Surrogate-model predictions

Formula  Case  Functional  Migration barrier [eV]
ZrO2  +4 state of Fe in interstitial configuration, monoclinic  ML-estimated r2SCAN  2.74